Machine-learning estimates, not calculations

ferroelectric orthorhombic HfO2, substitutional C on the O sublattice paired with a Cr interstitial by ML-estimated HSE06 → binding energy (attraction positive) for C_O(+1) + Cr_i(+1) → C_O–Cr_i(+2) 1.79 eV